Estimates for ideal, clean interfaces

According to ML-estimated r2SCAN+rVV10, a NbP (001) (I4<sub>1</sub>md)/ScPd<sub>3</sub> (110) (Pm-3m) stack has a work of separation of 3.89 J/m².

According to ML-estimated r2SCAN+rVV10, Sb(0001) on Al-ended AlB2(0001) (aluminium diboride structure) (remark: this method has passed no lab check, and failed one on pairs that react) has a work of separation of 0.58 J/m².

According to ML-estimated r2SCAN+rVV10, a RuO<sub>2</sub> (100) (P4<sub>2</sub>/mnm)/FePt (001) (P4/mmm) stack has a work of separation of 3.33 J/m².

According to ML-estimated r2SCAN+rVV10, a PdSi (101) (Pnma)/Nb<sub>6</sub>C<sub>5</sub> (110) (C2/m) stack has a work of separation of 3.16 J/m².

According to ML-estimated r2SCAN+rVV10, a ZrSiSe (001) (P4/nmm)/Pt<sub>2</sub>Si<sub>3</sub> (0001) (P6<sub>3</sub>/mmc) stack has a work of separation of 0.86 J/m².

According to ML-estimated r2SCAN+rVV10, a RbGeI<sub>3</sub> (100) (Pm-3m)/ZnIn<sub>2</sub>Se<sub>4</sub> (100) (I-4) stack has a work of separation of 0.56 J/m².

At the ML-estimated r2SCAN+rVV10 level, a Ti<sub>3</sub>AlC<sub>2</sub> (0001) (P6<sub>3</sub>/mmc)/CaTi<sub>2</sub>O<sub>4</sub> (021) (Cmcm) stack shows a work of separation of 3.26 J/m².

At the ML-estimated r2SCAN+rVV10 level, an Y<sub>2</sub>BiO<sub>2</sub> (001) (I4/mmm)/TaB<sub>2</sub> (10-11) (P6/mmm) stack shows a work of separation of 2.4 J/m².

According to ML-estimated r2SCAN+rVV10, a Re (0001)/α-silicon nitride-type Si<sub>3</sub>N<sub>4</sub> (10−10) stack (remark: this method failed its lab check) has a work of separation of 2.72 J/m².

According to ML-estimated r2SCAN+rVV10, a Pb (111)/LaScO<sub>3</sub> (001) stack (remark: this method failed a lab check: a work of adhesion's change between two substrates) has a work of separation of 0.59 J/m².

At the ML-estimated r2SCAN+rVV10 level, Ibam SiSe2(010) on P213 ZrOS(100) shows a work of separation of 0.69 J/m².

At the ML-estimated r2SCAN+rVV10 level, a Mg (10-10) (P6<sub>3</sub>/mmc)/ScGe (111) (Cmcm) stack shows a work of separation of 1.36 J/m².

At the ML-estimated r2SCAN+rVV10 level, P63/mmc Ti2AlN(0001) on Pm-3m Sr3BiN(110) (remark: this method failed a lab check: work of separation) shows a work of separation of 1.14 J/m².

At the ML-estimated r2SCAN+rVV10 level, a Zn (0001)/Li-terminated LiAlO<sub>2</sub> (101) stack (remark: this method failed a lab check: a work of adhesion's change between two substrates) shows a work of separation of 0.6 J/m².

According to ML-estimated r2SCAN+rVV10, an Y<sub>2</sub>C (0001) (R-3m)/PrMg<sub>2</sub> (111) (Fd-3m) stack has a work of separation of 1.77 J/m².

According to ML-estimated r2SCAN+rVV10, a Rh (111)/Sr-terminated SrVO<sub>3</sub> (001) stack (remark: this method has passed no lab check, and failed one on pairs that react) has a work of separation of 1.31 J/m².